Estimates for ideal, clean interfaces

compound  functional  remark  W_sep [J m⁻²]
Fd-3m LaRh2(110) on P63/mmc WS2(0001)  estimated r2SCAN+rVV10  this method failed a lab check: work of separation  1.3
tetragonal AgAuF4(110) covered by orthorhombic Ti3B4(001)  estimated r2SCAN+rVV10  this method failed a lab check: work of separation  5.3
trigonal Ni2In3(10-10) covered by hexagonal Mg(0001)  estimated r2SCAN+rVV10  -  2
cubic Ge(110) covered by tetragonal Cu2ZnSiTe4(001)  estimated r2SCAN+rVV10  -  0.8
cubic SrF2(110) covered by tetragonal Co2B(101)  estimated r2SCAN+rVV10  this method failed a lab check: work of separation  0.8
tetragonal Cu2ZnSnSe4(100) covered by hexagonal MoP(10-10)  estimated r2SCAN+rVV10  this method failed a lab check: work of separation  0.8
body-centered cubic V(100) covered by bct In(110)  estimated r2SCAN+rVV10  -  3
cubic Fe(100) covered by tetragonal Nb5Se4(110)  estimated r2SCAN+rVV10  -  2.2
Cmcm InI(001) on Pnma Sr2Si(010)  estimated r2SCAN+rVV10  -  1.2
rhombohedral LaAlO3(10-14) covered by CsCl-type ErMg(110)  estimated r2SCAN+rVV10  this method failed a lab check: work of separation  2.5
orthorhombic K2PtS2(001) covered by cubic PtAl(100)  estimated r2SCAN+rVV10  this method failed a lab check: work of separation  0.5
tetragonal CuGaSe2(101) covered by orthorhombic TaNi3(100)  estimated r2SCAN+rVV10  this method failed a lab check: work of separation  2.1
hexagonal AlN(11-20) covered by orthorhombic Ti3B4(001)  estimated r2SCAN+rVV10  this method failed a lab check: work of separation  2
NaCl-type LaBi(100) covered by monoclinic Nb2Se(100)  estimated r2SCAN+rVV10  -  1.2
Fm-3m RbI(110) on P3121 B2O3(01-11)  estimated r2SCAN+rVV10  -  0.3
tetragonal AgTaF6(001) covered by anti-K2NiF4-type Ca4P2O(001)  estimated r2SCAN+rVV10  -  1.3
tetragonal Pt2Si(100) covered by monoclinic Nb2Se(001)  estimated r2SCAN+rVV10  -  1.6
cubic AgBr(110) covered by monoclinic GaTe(20-1)  estimated r2SCAN+rVV10  -  0.3
R-3m PtCoO2(0001) on Cmce FeSi2(201)  estimated r2SCAN+rVV10  this method failed a lab check: work of separation  5.5
Pm-3m ScAl3(111) on P-4m2 InGaP2(100) [zincblende (110)]  estimated r2SCAN+rVV10  this method failed a lab check: work of separation  1.5
CrSi2-type NbGe2(10-10) covered by tetragonal Nb4O5(100)  estimated r2SCAN+rVV10  -  3.7
hexagonal Ta2GaC(0001) covered by Mn5Si3-type Y5Si3(0001)  estimated r2SCAN+rVV10  -  3.8
cubic Si(100) covered by tetragonal Sr2TiO4(110)  estimated r2SCAN+rVV10  -  1.2
trigonal SnS2(0001) covered by rhombohedral HgIn(10-14)  estimated r2SCAN+rVV10  this method failed a lab check: work of separation  0.5